Machine-learning estimates, not calculations

{"compound": "Cu (001)/ZnO (112̄0) (wurtzite type)", "method": "surrogate r2SCAN+rVV10", "remark": "this method failed a lab check: a work of adhesion's change between two substrates", "work of separation [J/m2]": 1.52}
{"compound": "ZrTe₂ (0001) [P3̄m1]/InBi (001) [P4/nmm] stack", "method": "surrogate r2SCAN+rVV10", "work of separation [J/m2]": 0.31}